Approximate values: calculated results with some random noise added.

Going by approximate r²SCAN (VASP, relaxed), the electron barrier height shift for the phosphorus impurity occupying silicon site 1 in plane 3, surrounded by 4 Si, at an amorphous Co0.50Si0.50 contact on silicon (sample 3) should be -0.6 eV.
Method: approximate HSE06 + SOC; property: ΔEc (Zn0.9375Cd0.0625Se relative to Hg0.125Zn0.875S0.6875Te0.3125); structure: the junction between Hg0.125Zn0.875S0.6875Te0.3125 and Zn0.9375Cd0.0625Se (substrate: GaAs(110)); value: about -0.03 eV.
For a complex of an As-site vacancy and an In-on-Ga substitution in zinc blende GaAs, the E_CBM - E(2−/1−) expected from approximate HSE06 is about 0.4 eV.
The approximate HSE06 number for the metastable E_CBM - E(2−/1−) of a vacancy of Sr next to a vacancy of Sr in tetragonal SrTiO3 (I4/mcm) (remark: sensitive to the host's soft mode; the perfect host can distort, which the reference lacks; the host may rearrange around v_Sr–v_Sr(-1)) is about 2.59 eV.
The approximate HSE06 data give the complex binding energy for neutral pair from neutral constituents (positive means attraction) for Mg on In's site next to a vacancy of P in zinc-blende InP (F-43m) as 2.4 eV.
For the upper limit of the migration energy for three-dimensional diffusion of Cu_i diffusion in ordered zinc blende GaInAs2 (P-4m2, +1 charge state) (remark: The lowest form's or the saddle's largest moves, in the smaller cell and then in HSE06, add up to over 0.8 Å, so HSE06's value is less sure), approximate r2SCAN yields about 0.33 eV.
Applied to the junction between AlAs0.4375Sb0.5625 and GaAs0.625Sb0.375 (substrate: InP(001)), approximate HSE06 + SOC gives the ΔEc (GaAs0.625Sb0.375 relative to AlAs0.4375Sb0.5625) as about -0.44 eV.
Entry for the Si0.5Ge0.5/Si(001) interface (remark: the alloy is an ordered stand-in): approximate r2SCAN ΔEv (Si0.5Ge0.5 relative to Si) = about 0.35 eV.
Based on approximate r2SCAN, the highest TS energy among impurity hops for V_Ti-mediated Ru_Ti diffusion in C54 TiSi2 (Fddd) is estimated at about 3.6 eV.
Approximate HSE06 E_CBM - E(2−/1−) for a complex of an Al-site vacancy and a C-on-Al substitution in alpha-Al2O3: 6.37 eV.
The short answer is that the approximate r²SCAN (VASP, relaxed, spin orbit: False) electron barrier height shift for a-Ti0.50Si0.50/Si contact sample 11 with interstitial In in the film (site 1, neighbors: 3 Ti, 6 Si) is -0.1 eV.
Entry for interstitial vanadium diffusion in tetragonal SnO (P4/nmm, +2 charge state, unpaired electrons: 3): approximate HSE06 migration barrier within the (0 0 1) plane = 1.75 eV.
With approximate HSE06, the complex binding energy for neutral pair from neutral constituents (positive means attraction) for a complex of H in an interstitial position and a Zn-on-Ga substitution in zinc blende GaP is 2.86 eV.
Approximate r²SCAN+rVV10 with HSE06 band edges puts the ΔEc (MoSe2 relative to MoSi2N4) for MoSe2 on MoSi2N4 at about 0.02 eV.
